Estimated by a model fitted to DFT

The Si_O substitutional defect adjacent to Ta occupying one Hf site in HfO2 [Pca21] was studied in ML-predicted HSE06, where its complex binding energy for total charge -5 equals 0.23 eV. Within surrogate HSE06, substitutional Ti on the Si sublattice beside Te in place of one Si atom in 4H-SiC is found to have a binding energy of the neutral pair of 0.39 eV. Within ML-estimated HSE06, Be on Ge's site next to Hf on Ge's site in quartz-type GeO2 is found to have a binding energy in the neutral charge state of 0.8 eV. Within ML-estimated HSE06, Ga on Si's site next to interstitial Fe in α-quartz SiO2 is found to have a binding energy for Ga_Si(-1) + Fe_i(+1) → Ga_Si–Fe_i(0) of 1.48 eV. Within ML-predicted HSE06, an extra, interstitial Be atom beside Li at a Mo site in 2H-MoS2 is found to have a binding energy of the neutral pair of 3.84 eV. Within estimated HSE06, the Sb_Ga-Sn_Ga pair in zinc-blende GaAs [F-43m] is found to have an association energy for Sb_Ga(+2) + Sn_Ga(+1) + e⁻ → Sb_Ga–Sn_Ga(+2) of -0.41 eV. Within surrogate HSE06, an extra, interstitial nickel atom beside phosphorus in place of one nitrogen atom in wurtzite AlN is found to have a complex binding energy with E_F at mid-gap of 0.38 eV. A complex of an interstitial Si atom and the Mn interstitial at nearest-neighbour separation in Si-I was studied in ML-HSE06, where its binding energy (positive if they attract) (Mn_i(0) + Si_i(0) → Mn_i–Si_i(0)) equals 2.36 eV.